compound  space group  theory  estimated band gap [eV]
chromium indium carbide Cr2InC  P6_3/mmc  ML-r2SCAN  0.00